{"compound": "potassium sulfide K2S3", "space_group": "Cmc21, No. 36", "method": "ML-r2SCAN+rVV10", "average sound velocity [km s⁻¹]": 2.64}
{"compound": "Ti-V-Pt compound Ti2VPt3", "space_group": "Cmmm, No. 65", "method": "ML-DFT (r2SCAN)", "average sound velocity [km s⁻¹]": 3.12}
{"compound": "Hf6Sc6Cu2Ag", "space_group": "Pm-3", "method": "ML-DFT (r2SCAN)", "average sound velocity [km s⁻¹]": 2.62}
{"compound": "K-Ni-Ga compound K3Ni4Ga4", "space_group": "I-43m, No. 217", "method": "ML-DFT (r2SCAN)", "average sound velocity [km s⁻¹]": 2.76}
{"compound": "calcium sodium phosphide CaNaP", "space_group": "Pnma, No. 62", "method": "ML-DFT (r2SCAN)", "average sound velocity [km s⁻¹]": 4.03}
{"compound": "AgAuIn2Ni2Pd2", "space_group": "I4/mmm, No. 139", "method": "ML-DFT (r2SCAN)", "average sound velocity [km s⁻¹]": 2.17}
{"compound": "In7Rh9S24", "space_group": "Pca21", "method": "ML-DFT (r2SCAN)", "average sound velocity [km s⁻¹]": 2.95}
{"compound": "barium tin nitride Ba4SnN4", "space_group": "P-1, No. 2", "method": "ML-DFT (r2SCAN)", "average sound velocity [km s⁻¹]": 2.06}
{"compound": "lutetium titanium selenide Lu2TiSe4", "space_group": "C2/m, No. 12", "method": "ML-DFT (r2SCAN)", "average sound velocity [km s⁻¹]": 2.49}
{"compound": "Ti-Nb-Mo compound TiNb14Mo", "space_group": "P4/mmm, No. 123", "method": "ML-DFT (r2SCAN)", "average sound velocity [km s⁻¹]": 2.07}
{"compound": "AsBO4", "space_group": "I41/amd, No. 141", "method": "ML-DFT (r2SCAN)", "average sound velocity [km s⁻¹]": 5.22}
{"compound": "Al2Ru6Sb2ScY", "space_group": "P-6m2, No. 187", "method": "ML-DFT (r2SCAN)", "average sound velocity [km s⁻¹]": 3.21}
{"compound": "CuP3Si16Sn12", "space_group": "P1, No. 1", "method": "ML-DFT (r2SCAN)", "average sound velocity [km s⁻¹]": 3.51}
{"compound": "CaCu2In8", "space_group": "C2/m", "method": "ML-DFT (r2SCAN)", "average sound velocity [km s⁻¹]": 1.63}
{"compound": "Sr4InRuO8", "space_group": "Cmmm", "method": "ML-DFT (r2SCAN)", "average sound velocity [km s⁻¹]": 3.68}
{"compound": "nickel titanium oxide NiTi11O24", "space_group": "C2/m, No. 12", "method": "ML-r2SCAN+U", "average sound velocity [km s⁻¹]": 5.40}